Learned estimates of DFT results for materials that may not exist (not calculations):

With ML-HSE06, we obtain for Ca(OH)Cl·4H₂O (space group P1̄) a predicted band gap of 6.58 eV. With ML-HSE06, we obtain for intermetallic Zn₅Ga₅Fe₂Ag₄ (space group R3) a predicted band gap of 0.00 eV. With ML-HSE06, we obtain for Mg2O(OH)2 (space group P-3m1) a predicted band gap of 5.92 eV. Calculations on ScNbZnSnF₁₄ (space group P1̄) with ML-HSE06 yield a predicted band gap of 6.52 eV. With ML-HSE06, we obtain for K₃Hf₃Cu₃Te₅Se₈ (space group P2₁/m) a predicted band gap of 0.63 eV. Calculations on C6H4N2O10Zn (space group C2/c) with ML-HSE06 yield a predicted band gap of 3.69 eV. With ML-GW (G0W0@r2SCAN), we obtain for CaSi(BO3)2 (space group R-3) a predicted band gap of 9.50 eV. With ML-GW (G0W0@r2SCAN), we obtain for Al₂SbAs (space group P4̄m2) a predicted band gap of 1.59 eV. With ML-HSE06, we obtain for Na₂UMo₂O₁₀ (sodium uranium molybdenum oxide) (space group P1̄) a predicted band gap of 4.23 eV. Calculations on Ca14Zr9Ir2Pd (space group R-3m) with ML-HSE06 yield a predicted band gap of 0.00 eV. With ML-HSE06, we obtain for C₁₆H₂₈N₂O₅ (space group P1) a predicted band gap of 5.79 eV. With ML-HSE06, we obtain for BeSc3S6 (space group P6322) a predicted band gap of 0.00 eV. Calculations on K4MnAs2Se9 (space group Pna21) with ML-HSE06 yield a predicted band gap of 1.84 eV. With ML-HSE06, we obtain for CaY₂Th₂Se₈ (calcium yttrium thorium selenide) (space group R3̄m) a predicted band gap of 2.59 eV. With ML-HSE06, we obtain for Si₇ZrSn₈Te₁₆ (space group C2/m) a predicted band gap of 0.00 eV. With ML-HSE06, we obtain for Y7GaTe4Se3 (space group Cmcm) a predicted band gap of 0.00 eV.